Surrogate-model predictions

Compound & Theory & Remark & Result \\
\hline
cubic lanthanum dihydride (110)/cubic indium phosphide (100) & ML-predicted r2SCAN+rVV10 & this method failed a lab check: work of separation & interface separation energy 2 J m⁻² \\
cubic ruthenium monosilicide (100)/cubic sodium iodide (100) & ML-predicted r2SCAN+rVV10 & - & interface separation energy 1 J m⁻² \\
WC-terminated ditungsten carbide (110) with a platinum (001) overlayer & ML-predicted r2SCAN+rVV10 & this method has passed no lab check, and failed one on pairs that react & work of interfacial separation per unit area 4.8 J m⁻² \\
tetragonal yttrium disilicide (101)/tetragonal CsAgO (110) & ML-predicted r2SCAN+rVV10 & this method failed a lab check: work of separation & interface separation energy 1.1 J m⁻² \\
orthorhombic iridium monosilicide (010)/hexagonal carbon (0001) & ML-predicted r2SCAN+rVV10 & - & interface separation energy 0.4 J m⁻² \\
tetragonal Zr3Ge (100)/cubic VTc (100) & ML-predicted r2SCAN+rVV10 & - & interface separation energy 4.8 J m⁻² \\
monoclinic molybdenum dioxide (10-1)/tetragonal Hf2Ge (112) & ML-predicted r2SCAN+rVV10 & - & interface separation energy 3.2 J m⁻² \\
R-3 SbI3(0001) on R-3m TlSbTe2(0001) & ML-predicted r2SCAN+rVV10 & - & interface separation energy 0.2 J m⁻² \\
hexagonal hafnium (0001)/cubic BaMoO3 (111) & ML-predicted r2SCAN+rVV10 & - & interface separation energy 3.1 J m⁻² \\
cubic potassium (111)/tetragonal molybdenum dioxide (100) & ML-predicted r2SCAN+rVV10 & - & interface separation energy 1.6 J m⁻² \\
lithium phosphate (010) with a platinum (111) overlayer & ML-predicted r2SCAN+rVV10 & this method failed a lab check: a work of adhesion's change between two substrates & work of interfacial separation per unit area 0.8 J m⁻² \\
cubic LaPb3 (110)/rhombohedral PtCoO2 (0001) & ML-predicted r2SCAN+rVV10 & - & interface separation energy 3.6 J m⁻² \\
orthorhombic Fe3Al2Si4 (010)/hexagonal palladium silicide (10-10) & ML-predicted r2SCAN+rVV10 & - & interface separation energy 3.5 J m⁻² \\
P312 SrGeTeO6(11-20) on P63mc BeO(10-10) & ML-predicted r2SCAN+rVV10 & - & interface separation energy 1.1 J m⁻² \\
hexagonal YGa2 (0001)/orthorhombic Y3Ge4 (001) & ML-predicted r2SCAN+rVV10 & - & interface separation energy 2.1 J m⁻² \\
orthorhombic zirconia (100)/trigonal calcium metaantimonate (10-12) & ML-predicted r2SCAN+rVV10 & - & interface separation energy 2.1 J m⁻² \\